AgS3Sb(110) surface (space group Fd-3m) by ML-r²SCAN -> ionization potential 5.65 eV
In2Mg2O5 (space group C2/m) by ML-r²SCAN -> mean electron mass 0.29 electron masses
TiAl(101) on top of N-terminated Ta2N(0001) by ML-r²SCAN+rVV10 (remark: this method failed a lab check) -> work of separation 4.03 J/m²
Ta4Nb2Mo9W3 (space group P4/mmm) by ML-r²SCAN -> shear modulus 109 GPa
a-Ge0.32Te0.49Se0.19 by ML-r²SCAN (remark: a learned potential made the glass) -> static dielectric constant 20.0
Cd2MgSe4Zn (space group I-4), As-on-Se substitution (As_Se), in the growth that favours it most by ML-r²SCAN+rVV10 with HSE06 band edges (remark: further charges may be stable) -> formation energy with Fermi level in mid gap 1.14 eV
Li2CaThS4 (space group P2/m), Ca on S's site by ML-r²SCAN+rVV10 with HSE06 band edges (remark: further charges may be stable) -> transition level above valence band (0/-1) 2.98 eV
AlIrTiZn (space group F-43m) by ML-GW (G₀W₀@r²SCAN) -> estimated band gap 0.63 eV
GaSb/CdS0.625Se0.3125Te0.0625 on InAs(001) by ML-HSE06+SOC (remark: this method failed a lab check) -> hole barrier from the first layer into the second 1.51 eV
C7H10O5 (space group P21), Tm-on-H substitution (Tm_H) by ML-r²SCAN with HSE06 band edges (remark: further charges may be stable; 4f levels left out) -> transition level above valence band (0/-1) 4.97 eV
a-Hf0.65W0.35O2.35 by ML-r²SCAN+rVV10 (remark: a learned potential made the glass) -> density 7.69 g/cm³
N2OSrW (space group Amm2) by ML-r²SCAN -> hole mass 0.89 m_e
BeO4Zn3 (space group Pmn21), F-on-O substitution (F_O) by ML-r²SCAN with HSE06 band edges (remark: further charges may be stable) -> transition level above valence band (+1/0) 3.46 eV
TaNi3/Si(100) interface by ML-r²SCAN with HSE06 band edges (remark: this method failed a lab check) -> electron barrier 0.52 eV
HfS2 monolayer supported on Ag(111) by ML-r²SCAN+rVV10 with HSE06 band edges (remark: this method failed a lab check) -> electron barrier 0.24 eV
WC(10-10) deposited on SrO(100), coincidence cell 2 by ML-r²SCAN+rVV10 with HSE06 band edges (remark: this method failed a lab check) -> electron barrier 3.85 eV